largely disordered Cu3Zr on top of a-ZrO2 by ML-r²SCAN (remark: a learned potential made the glass; this method failed a lab check) => eWF 3.7 eV
Ir3Re on top of a-ZrO2 by ML-r²SCAN (remark: a learned potential made the glass; this method failed a lab check) => eWF 4.7 eV